# Approximate values from a learned model for known or invented materials

crystal & symmetry & case & functional & result \\
\hline
Ta8AgGa2Ge & Cccm & (011) surface & ML-r2SCAN & vacuum work function 4.1 eV \\
IrO$_2$ on InGaP$_2$(001) & - & - & ML-r2SCAN & γ$_{int}$ -2.0 J m⁻² \\